Values estimated by a neural network:

We ran ML-r2SCAN+rVV10 on NaErS2 (10-11) [R-3m] deposited on ZnTiO3 (0001) [R-3] (remark: this method failed a lab check) and found that its work of separation is 0.96 J/m².
We ran ML-r2SCAN+rVV10 on InSe (0001) [R3m] deposited on GaSb (111)A [F-43m] (remark: this method failed a lab check) and found that its work of separation is 0.30 J/m².
We ran ML-r2SCAN+rVV10 on ZrC (100) [Fm-3m] deposited on Pd (111) [Fm-3m] (remark: this method failed a lab check) and found that its work of separation is 3.17 J/m².
We ran ML-r2SCAN+rVV10 on KCl (100) [Fm-3m] deposited on ZnRh2O4 (110) [Fd-3m] (remark: this method failed a lab check) and found that its work of separation is 0.76 J/m².
We ran ML-r2SCAN+rVV10 on Co2MnSi (110) [Fm-3m] deposited on TiO2 (100) [P4_2/mnm] (remark: this method failed a lab check) and found that its work of separation is 1.18 J/m².
When P2/c MgWO4(110) on I-42d CuGaTe2(110) is calculated with ML-r2SCAN+rVV10 (remark: this method failed a lab check), the work of separation is 0.36 J/m².
We ran ML-r2SCAN+rVV10 on Ti2AlN (0001) [P6_3/mmc] deposited on TiB2 (0001) [P6/mmm] (remark: this method failed a lab check) and found that its work of separation is 6.96 J/m².
When PtTe (0001) [R-3m] deposited on Ca3PN (100) [Pm-3m] is calculated with ML-r2SCAN+rVV10 (remark: this method failed a lab check), the work of separation is 0.94 J/m².